Surrogate-model predictions

Beryllium diffusing interstitially in bulk 2H-Se2W (space group No. 194) (doubly positive) was studied in ML-estimated HSE, where its migration barrier equals 0.8 eV.
Within surrogate HSE, the fluorine-phosphorus pair (F(O)–P(O)) in sapphire (Al2O3) is found to have a binding energy (positive if they attract) (F_O(+1) + P_O(+5) → F_O–P_O(+6)) of -1.37 eV.
Within surrogate HSE, interstitial H next to interstitial Na in hexagonal La2O3 (space group P-3m1) is found to have a binding energy (positive if they attract) (H_i(+1) + Na_i(+1) → H_i–Na_i(+2)) of 0.05 eV.
Tungsten diffusing interstitially in zinc-blende InP (space group No. 216) (net charge 0) was studied in surrogate HSE, where its migration barrier equals 1.18 eV.
La on Hf's site next to P on O's site in monoclinic HfO2 (space group P21/c) was studied in ML-predicted HSE (remark: shallow levels aren't counted), where its transition level above valence band (0/-2) equals 2.93 eV.
Sulfur diffusing interstitially in zinc-blende GaP (space group No. 216) (net charge 0) was studied in ML-predicted r²SCAN, where its migration barrier equals 0.93 eV.
The sodium-tellurium pair (Na(Sr)–Te(O)) in antiferrodistortive O3SrTi was studied in surrogate HSE (remark: shallow levels aren't counted), where its transition level above valence band (+1/-1) equals 1.59 eV.
Within ML-HSE, the potassium-tantalum pair (K(W)–Ta(W)) in 2H-S2W (space group No. 194) (remark: shallow levels aren't counted) is found to have a transition level above valence band (-1/-2) of 0.76 eV.
The strontium-tungsten pair (Sr(B)–W(B)) in cubic BN was studied in ML-estimated HSE, where its binding energy (positive if they attract) (Sr_B(-1) + W_B(0) → Sr_B–W_B(-1)) equals 0.69 eV.
Within ML-predicted r²SCAN, nitrogen diffusing interstitially in cuprite Cu2O (space group No. 224) (triply negative) is found to have a migration barrier of 1.04 eV.
Within surrogate HSE, the arsenic-lanthanum pair (As(Si)–La(Zr)) in zircon (O4SiZr) is found to have a binding energy (positive if they attract) (As_Si(-1) + La_Zr(-1) → As_Si–La_Zr(-2)) of -0.05 eV.
The beryllium-oxygen pair (Be(Hf)–O(Si)) in hafnon (HfO4Si) was studied in estimated HSE (remark: shallow levels aren't counted), where its transition level above valence band (-4/-6) equals 6.21 eV.